Predictions of a model fitted to DFT for possibly hypothetical materials (not simulated directly).

Crystal; Functional; Hole barrier from SiO₂ into BaCl₂ [eV]
SiO₂(101) (P4₁2₁2)/BaCl₂(001) (Pnma) stack; ML-r2SCAN+rVV10 with HSE06 band edges; -1.1